* ordered Mg0.5Zn0.5SiAs2 (I-4, tetragonal), In incorporated on the Si sublattice: an ML model of the study of a defect (r²SCAN, against HSE06's band edges) (remark: further charges may be stable) formation energy of the defect with the Fermi level at mid-gap, under growth conditions that favour it 0.28 eV
* Mg3BN3 (P63/mmc), C on N's site, in the growth that favours it most: ML-r²SCAN with HSE06 band edges (remark: further charges may be stable) ΔH_f (E_F = E_VBM + E_g/2) 1.46 eV
* ordered AgTa0.75Nb0.25O3 (R3, rhombohedral), antisite Nb on the Ta sublattice, in the growth that favours it most: ML-r²SCAN with HSE06 band edges (remark: further charges may be stable) ΔH_f (E_F = E_VBM + E_g/2) 0.47 eV
* In2Ba4Te2Se5 (P4/mbm, tetragonal), Er incorporated on the In sublattice: an ML model of the study of a defect (r²SCAN+rVV10, against HSE06's band edges) (remark: further charges may be stable) formation energy of the defect with the Fermi level at mid-gap, under growth conditions that favour it 0.93 eV
* YLi2NaAs2 (P-3m1, trigonal), antisite Na on the Li sublattice, in the growth that favours it most: ML-r²SCAN with HSE06 band edges (remark: further charges may be stable) ΔH_f (E_F = E_VBM + E_g/2) 0.29 eV
* SnS (Pnma, orthorhombic), Ge incorporated on the S sublattice, in the growth that favours it most: ML-r²SCAN+rVV10 with HSE06 band edges (remark: further charges may be stable) ΔH_f (E_F = E_VBM + E_g/2) 1.47 eV
* CaLa2Te4 (I-42d), La on Ca's site, in the growth that favours it most: ML-r²SCAN with HSE06 band edges (remark: further charges may be stable) ΔH_f (E_F = E_VBM + E_g/2) -0.58 eV
* Si(SeO3)2 (P21/c), Si vacancy, in the growth that favours it most: ML-r²SCAN with HSE06 band edges (remark: further charges may be stable) ΔH_f (E_F = E_VBM + E_g/2) 4.65 eV
* ordered ZnTe0.125Se0.875 (F-43m, cubic), H interstitial, in the growth that favours it most: ML-r²SCAN with HSE06 band edges (remark: further charges may be stable) ΔH_f (E_F = E_VBM + E_g/2) 2.01 eV
* Si2TeS3 (Cm), N on Te's site, in the growth that favours it most: ML-r²SCAN+rVV10 with HSE06 band edges (remark: further charges may be stable) ΔH_f (E_F = E_VBM + E_g/2) 2.47 eV
* HgKRbO2 (I4mm, tetragonal), H interstitial: an ML model of the study of a defect (r²SCAN, against HSE06's band edges) (remark: further charges may be stable) formation energy of the defect with the Fermi level at mid-gap, under growth conditions that favour it 0.91 eV
* MoNaRbH2S4 (I4/m, tetragonal), As incorporated on the H sublattice, in the growth that favours it most: ML-r²SCAN+rVV10 with HSE06 band edges (remark: further charges may be stable) ΔH_f (E_F = E_VBM + E_g/2) 0.93 eV
* In2Zn3Si3O12 (Ia-3d, cubic), vacant In site, in the growth that favours it most: ML-r²SCAN with HSE06 band edges (remark: further charges may be stable) ΔH_f (E_F = E_VBM + E_g/2) 4.75 eV
* TiSr2O3Br2 (P4/nmm, tetragonal), Se incorporated on the Br sublattice, in the growth that favours it most: ML-r²SCAN with HSE06 band edges (remark: further charges may be stable) ΔH_f (E_F = E_VBM + E_g/2) 0.79 eV
* FePS (P21/c, monoclinic), O incorporated on the S sublattice, in the growth that favours it most: ML-r²SCAN with HSE06 band edges (remark: further charges may be stable) ΔH_f (E_F = E_VBM + E_g/2) 2.30 eV
* Hg2LiPS4 (Pmn21, orthorhombic), vacant S site, in the growth that favours it most: ML-r²SCAN+rVV10 with HSE06 band edges (remark: further charges may be stable) ΔH_f (E_F = E_VBM + E_g/2) 0.96 eV
* ZnCu2SiSe2S2 (C2, monoclinic), As incorporated on the S sublattice, in the growth that favours it most: ML-r²SCAN with HSE06 band edges (remark: further charges may be stable) ΔH_f (E_F = E_VBM + E_g/2) 0.71 eV
* Zn2SrAs2 (Pnma, orthorhombic), vacant Sr site, in the growth that favours it most: ML-r²SCAN with HSE06 band edges (remark: further charges may be stable) ΔH_f (E_F = E_VBM + E_g/2) -0.12 eV
* Nb2Ba2TeO9 (P-1, triclinic), antisite Te on the Ba sublattice, in the growth that favours it most: ML-r²SCAN with HSE06 band edges (remark: further charges may be stable) ΔH_f (E_F = E_VBM + E_g/2) 0.86 eV
* ordered Mg0.25Hg0.25Cd0.5Se (I-42m, tetragonal), Li incorporated on the Mg sublattice, in the growth that favours it most: ML-r²SCAN+rVV10 with HSE06 band edges (remark: further charges may be stable) ΔH_f (E_F = E_VBM + E_g/2) 0.36 eV
* BeTe (P63mc), N on Te's site: an ML model of the study of a defect (r²SCAN, against HSE06's band edges) (remark: further charges may be stable) formation energy of the defect with the Fermi level at mid-gap, under growth conditions that favour it 1.68 eV
* NiAgSbTe3 (P212121, orthorhombic), vacant Ag site, in the growth that favours it most: ML-r²SCAN with HSE06 band edges (remark: further charges may be stable) ΔH_f (E_F = E_VBM + E_g/2) 0.20 eV
* CdMgB2O5 (P21/c), interstitial O, in the growth that favours it most: ML-r²SCAN with HSE06 band edges (remark: further charges may be stable) ΔH_f (E_F = E_VBM + E_g/2) 2.57 eV
* MgGa2Se2S2 (R-3m), F on S's site, in the growth that favours it most: ML-r²SCAN+rVV10 with HSE06 band edges (remark: further charges may be stable) ΔH_f (E_F = E_VBM + E_g/2) 1.17 eV
* Cd2MgTeSe2 (Cmc21, orthorhombic), F incorporated on the Se sublattice, in the growth that favours it most: ML-r²SCAN+rVV10 with HSE06 band edges (remark: further charges may be stable) ΔH_f (E_F = E_VBM + E_g/2) 1.31 eV
* yavapaiite-type BaSnP2O8, C incorporated on the P sublattice: an ML model of the study of a defect (r²SCAN, against HSE06's band edges) (remark: further charges may be stable) formation energy of the defect with the Fermi level at mid-gap, under growth conditions that favour it 1.92 eV
* ordered W0.5Mo0.5Se2 (P-1, triclinic), Bi incorporated on the Se sublattice, in the growth that favours it most: ML-r²SCAN+rVV10 with HSE06 band edges (remark: further charges may be stable) ΔH_f (E_F = E_VBM + E_g/2) 1.15 eV
* ZnSc2ZrCaSi2O11 (R3, rhombohedral), Co incorporated on the Zr sublattice, in the growth that favours it most: ML-r²SCAN with HSE06 band edges (remark: further charges may be stable) ΔH_f (E_F = E_VBM + E_g/2) 0.31 eV
* B22P3S4 (R-3m), Br on S's site, in the growth that favours it most: ML-r²SCAN with HSE06 band edges (remark: further charges may be stable) ΔH_f (E_F = E_VBM + E_g/2) 2.12 eV
* In2GeS4 (Pnma, orthorhombic), Na incorporated on the In sublattice, in the growth that favours it most: ML-r²SCAN with HSE06 band edges (remark: further charges may be stable) ΔH_f (E_F = E_VBM + E_g/2) 1.13 eV
* wurtz-stannite CdAg2SiS4, Cu incorporated on the Ag sublattice: an ML model of the study of a defect (r²SCAN, against HSE06's band edges, with one trapped carrier's self-interaction removed) (remark: further charges may be stable) formation energy of the defect with the Fermi level at mid-gap, under growth conditions that favour it 0.12 eV
* NbCaO4 (P-1, triclinic), Ir incorporated on the Nb sublattice: an ML model of the study of a defect (r²SCAN, against HSE06's band edges) (remark: further charges may be stable) formation energy of the defect with the Fermi level at mid-gap, under growth conditions that favour it 0.30 eV